compound	space group	theory	hole mass [m_e]
AuPoO2(ClO3)	Pbcn	ML-DFT-r2SCAN	2.15